Learned estimates of DFT results for known or invented materials (not first-principles results):

Ca4PbO5 (#79) by ML-r²SCAN → energy offset between the first and second valence bands 1.737 eV
C11H10Ba2O5S (#2) by ML-r²SCAN+rVV10 → energy offset between the first and second valence bands 0.042 eV
CSeO3BrF3 (#14) by ML-r²SCAN+rVV10 → energy offset between the first and second valence bands 0.002 eV
Na2LaIO6 (Fm-3m) by ML-r²SCAN → energy offset between the first and second valence bands 0.000 eV
AlO(VO3) (#39) by ML-r²SCAN+rVV10 → energy offset between the first and second valence bands 0.054 eV
CsCdInF6 (#2) by ML-r²SCAN → energy offset between the first and second valence bands 0.013 eV
K4Ca2La2ThI6Br12 (#2) by ML-r²SCAN+rVV10 → energy offset between the first and second valence bands 0.014 eV
CaAl2GeN4 (I-42m) by ML-r²SCAN → energy offset between the first and second valence bands 0.225 eV
Mn4O7 (#2) by ML-r²SCAN → energy offset between the first and second valence bands 0.357 eV
KAs (P212121) by ML-r²SCAN+rVV10 → energy offset between the first and second valence bands 0.005 eV
ordered FrBr0.75Cl0.25 (#221) by ML-r²SCAN+rVV10 → energy offset between the first and second valence bands 0.000 eV
Rb2Sb4S7 (#2) by ML-r²SCAN+rVV10 → energy offset between the first and second valence bands 0.035 eV
CsNb(NO4)2 (#12) by ML-r²SCAN → energy offset between the first and second valence bands 0.014 eV
Rb2HfH6 (#164) by ML-r²SCAN → energy offset between the first and second valence bands 0.182 eV
Si9H8N2S (#78) by ML-r²SCAN+rVV10 → energy offset between the first and second valence bands 0.002 eV
FrRb2AgF4 (#63) by ML-r²SCAN → energy offset between the first and second valence bands 0.001 eV
Cs2SnBrCl3 (I4mm) by ML-r²SCAN+rVV10 → energy offset between the first and second valence bands 2.249 eV
Pb5ZrSn4O15 (#35) by ML-r²SCAN → energy offset between the first and second valence bands 0.023 eV
I2H6N8O5 (#2) by ML-r²SCAN+rVV10 → energy offset between the first and second valence bands 0.066 eV
Mg2Ga2Te2Se3 (P-3m1) by ML-r²SCAN+rVV10 → energy offset between the first and second valence bands 0.001 eV
C16H10BrNO2 (#2) by ML-r²SCAN+rVV10 → energy offset between the first and second valence bands 0.052 eV
CaSnSeTe (#25) by ML-r²SCAN+rVV10 → energy offset between the first and second valence bands 1.642 eV
Sr2PaSb3 (#12) by ML-r²SCAN+rVV10 → energy offset between the first and second valence bands 0.001 eV
C6H15SSb (#159) by ML-r²SCAN+rVV10 → energy offset between the first and second valence bands 0.000 eV
YAsTe (#62) by ML-r²SCAN+rVV10 → energy offset between the first and second valence bands 0.000 eV
Ca4H27C26N7O8 (#4) by ML-r²SCAN+rVV10 → energy offset between the first and second valence bands 0.002 eV
WMoSe2S2 (#164) by ML-r²SCAN+rVV10 → energy offset between the first and second valence bands 0.107 eV
Si8H17Cl4N3O4Sn (#46) by ML-r²SCAN+rVV10 → energy offset between the first and second valence bands 0.007 eV
Y4Pu6Au5Br25 (#2) by ML-r²SCAN+rVV10 → energy offset between the first and second valence bands 0.018 eV
NiCa2ZnO4 (#63) by ML-r²SCAN → energy offset between the first and second valence bands 0.007 eV
Rb2Li2CaBr6 (C2/m) by ML-r²SCAN+rVV10 → energy offset between the first and second valence bands 0.028 eV
CuHg2NiO4 (#13) by ML-r²SCAN → energy offset between the first and second valence bands 0.103 eV